Estimated by a model fitted to DFT

## zinc-blende GaAs, vacancy-mediated S_As (V_As partner) with charge -1
ML-estimated r2SCAN results
migration barrier: 2.49 eV